Estimated by a model fitted to DFT

compound & method & remark & result \\
\hline
P63/mmc Sm(0001) on P212121 ZnO2H2(010) & surrogate r2SCAN+rVV10 & this method failed a lab check: work of separation & ideal work of separation (W_sep) 2.1 J m-2 \\
ThNi2 (10-11) grown on Mg (0001) & surrogate r2SCAN+rVV10 & - & ideal work of separation (W_sep) 1.9 J m-2 \\
WSi2 (001) grown on PtIn2 (111) & surrogate r2SCAN+rVV10 & - & ideal work of separation (W_sep) 1.8 J m-2 \\
Ta2N (0001) grown on Nb (111) & surrogate r2SCAN+rVV10 & - & ideal work of separation (W_sep) 4.5 J m-2 \\
CuZn (110) in contact with scheelite-structured CaMoO4 (112) & surrogate r2SCAN+rVV10 & this method failed a lab check: a work of adhesion's change between two substrates & separation work 0.5 J m-2 \\
Ti (10-10) grown on Cs2S (001) & surrogate r2SCAN+rVV10 & this method failed a lab check: work of separation & ideal work of separation (W_sep) 1.2 J m-2 \\
CsAu (110) grown on Mg3P2 (110) & surrogate r2SCAN+rVV10 & - & ideal work of separation (W_sep) 0.7 J m-2 \\
PaN (100) grown on GdVO4 (110) & surrogate r2SCAN+rVV10 & this method failed a lab check: work of separation & ideal work of separation (W_sep) 1.9 J m-2 \\
IrSi (011) grown on GaGeTe (0001) & surrogate r2SCAN+rVV10 & this method failed a lab check: work of separation & ideal work of separation (W_sep) 0.5 J m-2 \\
Al (100) grown on BeSe (100) & surrogate r2SCAN+rVV10 & this method failed a lab check: work of separation & ideal work of separation (W_sep) 0.7 J m-2 \\
BaPd (010) grown on LuNiSb (110) & surrogate r2SCAN+rVV10 & this method failed a lab check: work of separation & ideal work of separation (W_sep) 1.4 J m-2 \\
MoN (10-10) grown on LaZn5 (10-10) & surrogate r2SCAN+rVV10 & - & ideal work of separation (W_sep) 3.1 J m-2 \\
Rb3AuO (110) grown on rhombohedral LaAlO3 (11-20) & surrogate r2SCAN+rVV10 & - & ideal work of separation (W_sep) 0.5 J m-2 \\
TbAs (100) grown on MgAl2C2 (0001) & surrogate r2SCAN+rVV10 & this method failed a lab check: work of separation & ideal work of separation (W_sep) 1 J m-2 \\
PtAl (110) grown on LaYO3 (100) & surrogate r2SCAN+rVV10 & this method failed a lab check: work of separation & ideal work of separation (W_sep) 1.7 J m-2 \\
Co2Al9 (101) grown on TiSe2 (0001) & surrogate r2SCAN+rVV10 & - & ideal work of separation (W_sep) 1.5 J m-2 \\
Sr(001) on MgF2(101) (rutile structure) & surrogate r2SCAN+rVV10 & this method failed a lab check: a work of adhesion's change between two substrates & separation work 0.5 J m-2 \\
Hf3Al3C5 (0001) grown on Fe2B (101) & surrogate r2SCAN+rVV10 & - & ideal work of separation (W_sep) 3 J m-2 \\
Ce (111) in contact with wurtzite-structured ZnO (11−20) & surrogate r2SCAN+rVV10 & this method failed a lab check: a work of adhesion's change between two substrates & separation work 2.4 J m-2 \\
Fd-3m Ge(111) on P-421m BaS3(100) & surrogate r2SCAN+rVV10 & - & ideal work of separation (W_sep) 1.2 J m-2 \\
V3Sb (100) grown on WP2 (010) & surrogate r2SCAN+rVV10 & - & ideal work of separation (W_sep) 3.2 J m-2 \\
Cu (110) grown on HfC (100) & surrogate r2SCAN+rVV10 & - & ideal work of separation (W_sep) 2.4 J m-2 \\
Au (110) grown on PdAs2 (110) & surrogate r2SCAN+rVV10 & - & ideal work of separation (W_sep) 2.1 J m-2 \\
Ibam SiS2(100) on Cmc21 Mg2PN3(100) & surrogate r2SCAN+rVV10 & - & ideal work of separation (W_sep) 0.3 J m-2 \\